Machine-learning estimates, not calculations

| Formula | Theory | Remark | Ideal work of separation [J m⁻²] |
|---|---|---|---|
| PbI₂(0001) [4H polytype] with a La₂BiO₂(103) overlayer | surrogate r²SCAN+rVV10 | this method failed a lab check: work of separation | 0.5 |
| AlAs(100) with a WSe₂(0001) overlayer | surrogate r²SCAN+rVV10 | - | 0.4 |
| Sr(111) on Li2CO3(001) (zabuyelite structure) | surrogate r²SCAN+rVV10 | this method failed a lab check: a work of adhesion's change between two substrates | 0.5 |
| hexagonal NbN(101̄0) with a TiW(100) [bcc (100)] overlayer | surrogate r²SCAN+rVV10 | - | 3.7 |
| CuZn(110) on TiC(110) (rock salt structure) | surrogate r²SCAN+rVV10 | this method has passed no lab check, and failed one on pairs that react | 3.3 |
| MgSe(100) with a Zr₃Te(100) overlayer | surrogate r²SCAN+rVV10 | this method failed a lab check: work of separation | 1.3 |
| Ti(0001) with a Gd₂BiO₂(103) overlayer | surrogate r²SCAN+rVV10 | - | 2.9 |
| ZnIn₂Se₄(100) with a hexagonal CuAlO₂(101̄0) overlayer | surrogate r²SCAN+rVV10 | - | 0.7 |
| Sb₂TeSe₂(0001) with a Co₂Si(100) overlayer | surrogate r²SCAN+rVV10 | this method failed a lab check: work of separation | 1.9 |
| Rb₂CaH₄(001) with a CrO₂(100) overlayer | surrogate r²SCAN+rVV10 | this method failed a lab check: work of separation | 0.8 |
| InSe(0001) [P6₃/mmc] with a Sm₂O₂S(0001) overlayer | surrogate r²SCAN+rVV10 | - | 0.4 |
| Cu₂GeSe₃(010) with a SrNb₂O₆(010) overlayer | surrogate r²SCAN+rVV10 | - | 0.7 |